Machine-learning estimates, not calculations

| Formula | Functional | Remark | Ideal work of separation [J m-2] |
|---|---|---|---|
| tetragonal MnPt(110) on top of cubic AlP(110) | ML-predicted r2SCAN+rVV10 | this method failed a lab check: work of separation | 2.1 |
| cubic BAs(111)A on top of orthorhombic Pb3O4(110) | ML-predicted r2SCAN+rVV10 | - | 1.7 |
| rhombohedral SnSb2Te4(0001) on top of orthorhombic K2Se3(110) | ML-predicted r2SCAN+rVV10 | - | 0.2 |
| P63mc ZnO(10-10) on R-3 ZnPtF6(01-12) | ML-predicted r2SCAN+rVV10 | - | 0.7 |
| I4/mmm Hf3Te2(001) on I41md TaP(001) | ML-predicted r2SCAN+rVV10 | - | 1.9 |
| cubic PdSb2(110) on top of hexagonal Lu(0001) | ML-predicted r2SCAN+rVV10 | - | 3.1 |
| cubic CsPbF3(110) on top of tetragonal ScVO4(101) | ML-predicted r2SCAN+rVV10 | - | 0.7 |
| orthorhombic ZrSi2(001) on top of tetragonal K2HgO2(001) | ML-predicted r2SCAN+rVV10 | this method failed a lab check: work of separation | 0.4 |
| CaO(001) (rock salt structure) with a CuPd(110) overlayer | ML-predicted r2SCAN+rVV10 | this method failed a lab check: a work of adhesion's change between two substrates | 1.1 |
| CoO-terminated PtCoO2(01−11) (delafossite structure) with a Sr(001) overlayer | ML-predicted r2SCAN+rVV10 | this method has passed no lab check, and failed one on pairs that react | 2.5 |
| Pm-3n V3Ge(100) on P-62m Pd2Ge(10-10) | ML-predicted r2SCAN+rVV10 | - | 3.8 |
| cubic MgAu(110) on top of orthorhombic Ru2Si(010) | ML-predicted r2SCAN+rVV10 | - | 2.8 |
| Y2Si2O7(111) (thortveitite structure) with a Na(110) overlayer | ML-predicted r2SCAN+rVV10 | this method failed a lab check: a work of adhesion's change between two substrates | 0.7 |
| hexagonal Nb5N6(10-12) on top of orthorhombic SrHfO3(001) | ML-predicted r2SCAN+rVV10 | this method failed a lab check: work of separation | 1.8 |
| hexagonal Ru7B3(10-10) on top of hexagonal AlTi4N3(0001) | ML-predicted r2SCAN+rVV10 | - | 5.8 |
| HfO2(100) (Pca21) on top of tetragonal CaZnF4(001) | ML-predicted r2SCAN+rVV10 | - | 2.3 |
| cubic La(111) on top of hexagonal Ta3AlC2(0001) | ML-predicted r2SCAN+rVV10 | - | 3.2 |
| tetragonal TaO2(110) on top of cubic YPt2(111) | ML-predicted r2SCAN+rVV10 | - | 2.6 |
| cubic DyH2(111) on top of cubic NbRh3(110) | ML-predicted r2SCAN+rVV10 | - | 3.1 |
| cubic Co2MnSn(100) on top of cubic BaF2(110) | ML-predicted r2SCAN+rVV10 | this method failed a lab check: work of separation | 0.7 |
| cubic Co2MnGa(110) on top of tetragonal ScVO4(101) | ML-predicted r2SCAN+rVV10 | this method failed a lab check: work of separation | 1.2 |
| tetragonal CaCrO4(110) on top of orthorhombic TcP3(100) | ML-predicted r2SCAN+rVV10 | - | 1.1 |
| P6322 Ni3N(11-21) on P63mc GaN(10-10) | ML-predicted r2SCAN+rVV10 | this method failed a lab check: work of separation | 2.2 |
| hexagonal Pd2Si(11-21) on top of cubic InAs(110) | ML-predicted r2SCAN+rVV10 | this method failed a lab check: work of separation | 1.3 |